Approximate values from a learned model for materials that may not exist.

Calculations on the (01-1) surface of Sb8Se3O9 (P-1) (from the bulk band edges) with ML-HSE06 yield a valence band maximum below the vacuum level of 5.50 eV. With ML-r2SCAN+rVV10, we obtain for the (010) face of orthorhombic Sn2InSbSe5 (No. 36) (from the bulk band edges) a valence band maximum below the vacuum level of 5.14 eV. With ML-HSE06, we obtain for the (112) face of tetragonal KIn6SbAs4Te2 (No. 115) (from the bulk band edges) a valence band maximum below the vacuum level of 4.79 eV. Calculations on the (111) face of monoclinic BaLaNbVO6 (No. 12) (from the bulk band edges) with ML-HSE06 yield a valence band maximum below the vacuum level of 3.10 eV. With ML-r²SCAN, we obtain for the (110) face of half-Heusler HoNiSb (from the bulk band edges) (remark: 4f levels left out) a valence band maximum below the vacuum level of 3.73 eV. Calculations on the (11-20) face of rhombohedral LaCuO2 (No. 166) (from the bulk band edges) with ML-r²SCAN yield a valence band maximum below the vacuum level of 3.90 eV. Calculations on the (001) face of orthorhombic MnPbO4 (No. 63) (from the bulk band edges) with ML-r2SCAN+U yield a valence band maximum below the vacuum level of 6.57 eV. Calculations on the (11-1) face of monoclinic ScVWO7 (No. 12) (from the bulk band edges) with ML-HSE06 yield a valence band maximum below the vacuum level of 9.64 eV. With ML-HSE06, we obtain for the (110) face of monoclinic MgIn3As3 (No. 8) (from the bulk band edges) a valence band maximum below the vacuum level of 4.74 eV. With ML-r2SCAN+U, we obtain for the (10-10) face of trigonal BaAg2MnRe2O8 (No. 147) (from the bulk band edges) a valence band maximum below the vacuum level of 4.49 eV. With ML-HSE06, we obtain for the (100) face of monoclinic Be2Si2As3P (No. 5) (from the bulk band edges) a valence band maximum below the vacuum level of 5.83 eV. With ML-HSE06, we obtain for the (210) face of cubic NLi4BPO4F (No. 198) (from the bulk band edges) a valence band maximum below the vacuum level of 7.20 eV. With ML-HSE06, we obtain for the (10-1) face of monoclinic Y2TiO5 (No. 15) (from the bulk band edges) a valence band maximum below the vacuum level of 7.58 eV. Calculations on the (011) face of monoclinic Rb2Ba12Ag3Cl3O13 (No. 14) (from the bulk band edges) with ML-HSE06 yield a valence band maximum below the vacuum level of 3.61 eV. With ML-r²SCAN, we obtain for the (01-12) surface of PbTa2O6 (R-3m) (from the bulk band edges) a valence band maximum below the vacuum level of 6.78 eV. Calculations on the (01-12) face of rhombohedral SrMgO2 (No. 166) (from the bulk band edges) with ML-r²SCAN yield a valence band maximum below the vacuum level of 3.82 eV.